# Learned estimates of DFT results for possibly hypothetical materials

When P4132 Ta3Al2C(100) on Imma SiB3(110) is calculated with ML-r²SCAN+rVV10 with HSE06 band edges (remark: this method failed a lab check), the n-type barrier height is 0.8 eV.

We ran ML-r²SCAN+rVV10 with HSE06 band edges on cubic HfB12(110) on rhombohedral KErS2(0001), coincidence cell 4 (remark: this method failed a lab check; 4f levels left out) and found that its n-type barrier height is 2.8 eV.